1. scandium trialuminide (111) contact on calcium selenide (100): ML-r2SCAN+rVV10 with HSE06 band edges (remark: this method failed a lab check) n-type Schottky barrier height 0.87 eV
2. actinium dihydride (110) contact on beryllium sulfide (111)A, fit 2: ML-r2SCAN+rVV10 with HSE06 band edges (remark: this method failed a lab check) n-type Schottky barrier height 0.73 eV
3. titanium ditelluride (0001) contact on ilmenite-type calcium stannate (10-14): ML-r2SCAN+rVV10 with HSE06 band edges (remark: this method failed a lab check) n-type Schottky barrier height 2.04 eV
4. Ti5Se4(100) contact on hafnium triselenide (001): ML-r2SCAN+rVV10 with HSE06 band edges (remark: this method failed a lab check) n-type Schottky barrier height 0.22 eV
5. scandium arsenide (100) contact on lithium iodide (100): ML-r2SCAN+rVV10 with HSE06 band edges (remark: this method failed a lab check) n-type Schottky barrier height 2.79 eV
6. Pd3Sn(111) contact on CaMg2Sb2(0001): ML-r2SCAN+rVV10 with HSE06 band edges (remark: this method failed a lab check) n-type Schottky barrier height 0.71 eV
7. cobalt digermanide (110) contact on thallium chloride (110): ML-r2SCAN+rVV10 with HSE06 band edges (remark: this method failed a lab check) n-type Schottky barrier height 0.40 eV
8. Cr3C(011) contact on zinc metasilicate (100): ML-r2SCAN+rVV10 with HSE06 band edges (remark: this method failed a lab check) n-type Schottky barrier height 1.20 eV